Q: What does ML-r²SCAN+U give for EuCo2(AsO4)2 in R-3?
A: The heat of formation is -1.80 eV/atom.

Q: What does ML-r²SCAN+rVV10 give for the (11-20) surface of SrAl2GeO6 in P312, #149?
A: The ionization energy is 6.77 eV.

Q: What does ML-r²SCAN+rVV10 give for the Nb2RbS4 homobilayer (remark: this method failed a lab check)?
A: The separation work is 0.351 J m⁻².

Q: What does an ML model of a learned potential give for amorphous Si55Y33Ti12 oxide?
A: The density is 3.39 g/cm3.

Q: What does ML-r²SCAN give for La6N5 in P-3m1, #164?
A: The unscreened plasma frequency ω_p from the r²SCAN functional is 2.64 eV.

Q: What does ML-r²SCAN+rVV10 give for amorphous Si–Te (9 at.% Si and 91 at.% Te) (remark: a learned potential made the glass)?
A: The tensile modulus is 18.3 GPa.

Task: estimate the ML-r²SCAN result for KHgP3O9 in P212121, #19.
Answer: estimated band gap 3.63 eV

Q: What does ML-r²SCAN+rVV10 give for ordered Na1.5Li0.5ThSb2 in I-43m, #217?
A: The hole effective mass is 0.75 m_e.